Estimates for ideal, clean interfaces

Formula & Method & Remark & Work of separation [J/m²] \\
\hline
rhombohedral Zr$_{3}$O(10-11)/cubic BaO(100) & estimated r2SCAN+rVV10 & this method failed a lab check: work of separation & 1.39 \\
bcc Li(110)/orthorhombic CaNb$_{2}$O$_{4}$(010) & estimated r2SCAN+rVV10 & this method failed a lab check: work of separation & 0.79 \\
Ca(001) bonded to rock salt-type MgO(110) & estimated r2SCAN+rVV10 & this method failed a lab check: a work of adhesion's change between two substrates & 1.68 \\
Ca(111) bonded to scheelite-type BaWO$_{4}$(101) & estimated r2SCAN+rVV10 & this method failed a lab check: a work of adhesion's change between two substrates & 0.77 \\
P4/mmm TiAl(110) on Pnma Pt3Ge2(001) & estimated r2SCAN+rVV10 & - & 2.99 \\
hexagonal MoC(10-10)/cubic PbS(100) & estimated r2SCAN+rVV10 & this method failed a lab check: work of separation & 1.24 \\
F-43m InAs(110) on R-3c InF3(10-14) & estimated r2SCAN+rVV10 & - & 0.99 \\
orthorhombic Sr$_{3}$GeO(100)/tetragonal LaOF(100) & estimated r2SCAN+rVV10 & - & 1.32 \\
monoclinic Nb$_{2}$Se(100)/cubic NbC(100) & estimated r2SCAN+rVV10 & - & 2.23 \\
hcp Os(10-10)/cubic LaZn(111) & estimated r2SCAN+rVV10 & - & 3.79 \\
antiperovskite Ti$_{3}$InN(111)/hexagonal WC(11-20) & estimated r2SCAN+rVV10 & - & 5.61 \\
cubic LaH$_{2}$(111)/β-BaCu$_{4}$S$_{3}$(010) & estimated r2SCAN+rVV10 & this method failed a lab check: work of separation & 1.07 \\